Rough figures, taken from calculations and perturbed at random

o-HfO2 (Pca21), Sc substituting for Hf next to an extra, interstitial H atom
functional: approximate HSE06
(0/-2) level measured from the valence band maximum: 4.04 eV